ordered Cs₂SnHgTe₂.₅Se₁.₅ (#2) by ML-r²SCAN+rVV10 and r²SCAN => elastic constant (C44) 6.2 GPa
La2TmGa3Pt3 (P2/c) by ML-r2SCAN meta-GGA => elastic constant (C44) 38.3 GPa
RuPtAs₂ (#164) by ML-r2SCAN meta-GGA => elastic constant (C44) 62.6 GPa
Ca₅CdCu₇Ag₃ (#225) by ML-r2SCAN meta-GGA => elastic constant (C44) 24.3 GPa
Sr₂Ni₂Ga₁₅ (#7) by ML-r2SCAN meta-GGA => elastic constant (C44) 38.3 GPa
Sr2NiZnN (P21/m) by ML-r2SCAN meta-GGA => elastic constant (C44) 23.1 GPa
NaPr₂EuH₇ (#51) by ML-r2SCAN meta-GGA => elastic constant (C44) 29.5 GPa
Cs₁₆Ca₄Al₅Ni₁₅Sn₄ (#8) by ML-r2SCAN meta-GGA => elastic constant (C44) 9.5 GPa
K₂CdP₂O₆ (#14) by ML-r²SCAN+rVV10 => elastic constant (C44) 23.3 GPa
Ba2Hf8Cr2Si2C7 (P-6m2) by ML-r2SCAN meta-GGA => elastic constant (C44) 64.8 GPa
Rh2O4Cl5 (P1) by ML-r²SCAN+rVV10 => elastic constant (C44) 9.4 GPa
Ta₄Ir₅Ga (#123) by ML-r2SCAN meta-GGA => elastic constant (C44) 137.1 GPa
Ca2GaNbO6 (P1) by ML-r2SCAN meta-GGA => elastic constant (C44) 80.3 GPa
Y₄Bi₆S₁₉ (#197) by ML-r2SCAN meta-GGA => elastic constant (C44) 15.7 GPa
AuInZrTe₃ (#63) by ML-r²SCAN+rVV10 => elastic constant (C44) 11.6 GPa
CaTa₂O(AsO₄)₂ (#62) by ML-r²SCAN+U => elastic constant (C44) 41.9 GPa